Within ML-r2SCAN+rVV10 with HSE06 band edges, a film of CaMg₂Sb₂(10-11) on ZrSe₃(001) is found to have a valence offset (film less substrate) of 0.77 eV. CoAl(110) on top of rutile-structured TiO₂(110) was studied in ML-r2SCAN+rVV10 (remark: this method failed a lab check), where its work of separation equals 1.44 J/m². the Co₂MnSi(110)/PbBi₂S₄(100) interface was studied in ML-r2SCAN+rVV10 (remark: this method failed a lab check), where its work of separation equals 1.53 J/m². Within ML-r²SCAN, La₃Zn₂Pt (Cmmm) is found to have an energy of formation of -0.61 eV/atom. Within ML-r2SCAN+rVV10, amorphous Ca41Zr29Bi19Ta11 oxide (remark: a learned potential made the glass) is found to have a density of 5.71 g/cm³. Interstitial Li in Rb4Ag2BiAs (Amm2) was studied in an ML model of the study of a defect (r2SCAN+rVV10, against HSE06's band edges) (remark: further charges may be stable), where its defect's formation energy in mid-gap, under the growth that favours it equals 0.85 eV. the In₀.₀₆₂₅Ga₀.₉₃₇₅Sb/Al₀.₈₁₂₅Ga₀.₁₈₇₅Sb heterojunction (substrate: GaSb(110)) was studied in ML-HSE06 with spin–orbit coupling (remark: this method failed a lab check), where its electron barrier from the first layer into the second equals 0.48 eV. Within ML-r2SCAN+rVV10 with HSE06 band edges, Cu₃TaSe₄(110) contacted by NdHg(100) (remark: this method failed a lab check; 4f levels left out) is found to have an electron barrier of 0.64 eV.